LiTaNb2C4 (space group Pmma, No. 51) / ML-r²SCAN / bulk modulus: 250 GPa